Predictions of a model fitted to DFT for possibly hypothetical materials.

Within ML-r2SCAN, SeTi2O7 (Cc) is found to have a compression modulus of 115 GPa.
YZrO2N (C2) was studied in ML-r2SCAN, where its compression modulus equals 167 GPa.
CrNiSn2PdF14 (P-1) was studied in ML-r2SCAN+U+rVV10, where its compression modulus equals 37 GPa.
Within ML-r2SCAN, the silver molybdenum oxide Ag4Mo2O9 (P-1) is found to have a compression modulus of 52 GPa.
Within ML-r2SCAN, Zn3As4O6F6 (I-43m) is found to have a compression modulus of 56 GPa.
Within ML-r2SCAN, Sm3AsS2 (P6_3/mmc) is found to have a compression modulus of 88 GPa.
Within ML-r2SCAN, La2Zn2CoNiSb4 (P4/mmm) is found to have a compression modulus of 77 GPa.
Within ML-r2SCAN, Li(HF)(H2AsO4) (P2_1/c) is found to have a compression modulus of 30 GPa.
BiSbSe2S (C2/m) was studied in ML-r2SCAN+rVV10, where its compression modulus equals 29 GPa.
Within ML-r2SCAN+rVV10, the titanium selenide TiSe (P-6m2) is found to have a compression modulus of 127 GPa.
CsAl2CrTi2S8 (Pmn2_1) was studied in ML-r2SCAN, where its compression modulus equals 42 GPa.
the Ru-Ag-Au compound Ru3Ag2Au4 (C2/m) was studied in ML-r2SCAN, where its compression modulus equals 165 GPa.
NaLi3GeRu3O10 (P-1) was studied in ML-r2SCAN, where its compression modulus equals 119 GPa.
the Nb-Fe-Mg compound Nb6FeMg (Pm-3) was studied in ML-r2SCAN, where its compression modulus equals 149 GPa.
GeS (Cmc2_1) was studied in ML-r2SCAN+rVV10, where its compression modulus equals 27 GPa.
PdPtGa2 (P21) was studied in ML-r2SCAN, where its compression modulus equals 167 GPa.